{"formula": "Mn", "sg": "I-43m", "case": "single aluminum impurity atom", "xc": "ML-DFT (r2SCAN)", "heat of solution from its element [eV]": -0.81}
{"formula": "gold(001) deposited on tantalum disilicide (10−11)", "xc": "ML-r2SCAN+rVV10", "remark": "this method failed a lab check", "work of separation [J/m²]": 2.85}
{"formula": "amorphous Nb63Al22Si11Ni4 oxide", "xc": "ML-r2SCAN+rVV10", "remark": "a learned potential made the glass", "Young's modulus [GPa]": 75}
{"formula": "Lu3YO", "sg": "Pm-3m", "xc": "ML-DFT (r2SCAN)", "phonon-limited resistivity at 300 K [μΩ cm]": 58}
{"formula": "Ag3 Cu1 Pt12", "sg": "P4/mmm", "xc": "ML-DFT (r2SCAN)", "formation energy [eV per atom]": -0.05}
{"formula": "amorphous Ge35As11In14Se40", "xc": "ML-DFT (r2SCAN)", "remark": "a learned potential made the glass", "static dielectric constant": 23.0}
{"formula": "aluminum arsenide (110)/Nb3Ga interface", "xc": "ML-DFT (r2SCAN)", "interface energy [J/m²]": 0.80}
{"formula": "a-Al-B-O-N (cation ratio Al:B = 63:37, N/(N+O) = 0.19)", "xc": "ML-r2SCAN+rVV10", "remark": "a learned potential made the glass", "formation energy [eV/atom]": -2.58}
{"formula": "orthorhombic perovskite BiInO3", "sg": "Pna21", "case": "interstitial H, growth conditions giving the lowest defect formation energy", "xc": "ML-r2SCAN with HSE06 band edges", "remark": "further charges may be stable", "formation energy with Fermi level in mid gap [eV]": 0.83}
{"formula": "Cs4Ra3Sr3Si2Ge2O16", "sg": "P-1", "xc": "ML-DFT (r2SCAN)", "hole mass [m_e]": 9.4}
{"formula": "Ce1 Cu2 S5 Sr2", "sg": "C2/m", "xc": "ML-r2SCAN+rVV10", "mean lattice thermal conductivity with one isotope of each element at 300 K by the Boltzmann equation in r2SCAN [W/(m K)]": 2.40}
{"formula": "Al3Ni in contact with zirconia", "xc": "ML-DFT (r2SCAN)", "remark": "a learned potential made the glass", "unrelaxed work of separation [J/m²]": 1.92}
{"formula": "W3CoLa2", "sg": "Amm2", "xc": "ML-DFT (PBEsol)", "bulk modulus [GPa]": 115}
{"formula": "B10 O18 Rb3 Tl1", "sg": "P21/c", "case": "(1 1 0) surface", "xc": "ML-DFT (r2SCAN)", "surface energy [J/m²]": 0.52}
{"formula": "Cu1 Mn3 Ti2", "sg": "Pmm2", "case": "(1 0 1) surface", "xc": "ML-DFT (r2SCAN)", "surface energy [J/m²]": 1.99}
{"formula": "Al", "sg": "P63/mmc", "case": "(10-11) surface", "xc": "ML-DFT (r2SCAN)", "work function [eV]": 4.15}